formula & space group & theory & predicted band gap [eV] \\
\hline
tetragonal Co$_2$Nb$_2$Y & I4/mmm & ML-r2SCAN & 0.00 \\